dimanganese silicate (Mn2SiO4) (No. 6) / ML-PBEsol+U / ionic dielectric constant 5.8
BeCr2S4 (No. 227) / ML-r²SCAN and HSE06 / ionic dielectric constant 2.46
CsAl3Sb2Te2 (No. 2) / ML-r²SCAN and r²SCAN+rVV10 / ionic dielectric constant 3.04
double perovskite strontium copper tellurate / ML-r²SCAN and HSE06 / ionic dielectric constant 11.1
Ag2Ni3F8 (No. 12) / ML-r²SCAN+U and HSE06 / ionic dielectric constant 2.83
caesium cobaltinitrite (Cs3Co(NO2)6) (No. 202) / ML-r²SCAN+U and HSE06 / ionic dielectric constant 2.83
HgRhSiO4(OH) (Pnma) / ML-r²SCAN and HSE06 / ionic dielectric constant 5.3
CaSn4Se5 (No. 71) / ML-r²SCAN+rVV10 and PBEsol+U / ionic dielectric constant 149
Pb15HfO17 (Pmm2) / ML-r²SCAN and r²SCAN+rVV10 / ionic dielectric constant 13.1
Gd2MgNiO6 (No. 148) / ML-r²SCAN+U / ionic dielectric constant 17.4
K2NaYF6 (No. 14) / ML-r²SCAN and r²SCAN+rVV10 / ionic dielectric constant 5.1
SrMgSe2 (R-3m) / ML-DFT-r2SCAN / ionic dielectric constant 10.0